Surrogate-model predictions

[ML-predicted HSE06] theta-Al2O3 (C2/m), W–Cr defect pair (W_Al–Cr_i) (remark: shallow levels aren't counted): transition level above valence band (+3/+2) = 2.19 eV
[estimated HSE06] ferroelectric orthorhombic HfO2, Si–H defect pair (Si_O–H_i) (remark: shallow levels aren't counted): transition level above valence band (+5/+3) = 2.49 eV